Surrogate-model predictions

{"compound": "Si3N4", "space_group": "P63/m", "system": "P migration by the vacancy mechanism, β-phase, on N's site, paired with a vacancy of N, charge -1", "method": "ML-estimated r2SCAN", "migration barrier [eV]": 4.91}
{"compound": "YOF", "space_group": "R-3m", "system": "La migration by the vacancy mechanism, rhombohedral, on Y's site, paired with a vacancy of Y, charge -3", "method": "estimated HSE06", "migration barrier [eV]": 3.11}
{"compound": "monoclinic hafnium oxide", "system": "diffusion of interstitial Se, q=0", "method": "ML-r2SCAN", "migration barrier [eV]": 1.94}
{"compound": "silicon", "system": "diffusion of interstitial Y, q=+3", "method": "estimated r2SCAN", "migration barrier [eV]": 1.44}
{"compound": "zinc-blende boron arsenide", "system": "diffusion of B-site Re via B vacancies, q=+2", "method": "ML-predicted HSE06", "migration barrier [eV]": 3.71}
{"compound": "gallium phosphide", "system": "diffusion of Ga-site Mn via Ga vacancies, q=-3", "method": "ML-estimated HSE06", "migration barrier [eV]": 2.11}
{"compound": "TaN", "space_group": "P-6m2", "system": "Re migration by the vacancy mechanism, WC-type, on N's site, paired with a vacancy of N", "method": "ML-r2SCAN", "migration barrier [eV]": 4.87}
{"compound": "rhombohedral lanthanum aluminate", "system": "diffusion of interstitial Sb, q=+3", "method": "estimated r2SCAN", "migration barrier [eV]": 1.75}
{"compound": "θ-alumina", "system": "diffusion of interstitial Mo, q=+3", "method": "ML-predicted r2SCAN", "migration barrier [eV]": 1.6}
{"compound": "anatase titanium dioxide", "system": "diffusion of interstitial Mn, q=+2", "method": "ML-HSE06", "migration barrier [eV]": 0.84}
{"compound": "fluorite-type calcium fluoride", "system": "diffusion of interstitial Te, q=0", "method": "ML-predicted r2SCAN", "migration barrier [eV]": 0.8}
{"compound": "aluminum arsenide", "system": "diffusion of interstitial Ni, q=+1", "method": "estimated r2SCAN", "migration barrier [eV]": 0.32}